Estimated by a model fitted to DFT

surrogate HSE06 predicts that In on the Si sublattice in the first coordination shell of a vacant Si site in 4H-SiC in P63mc has a binding energy associated with In_Si(-1) + v_Si(-3) → In_Si–v_Si(-4) of -0.91 eV.
estimated HSE06 predicts that N on O's site next to S on O's site in HfO2 in Pca21 (remark: shallow levels aren't counted) has a +3/+1 thermodynamic level below the CBM of 4.14 eV.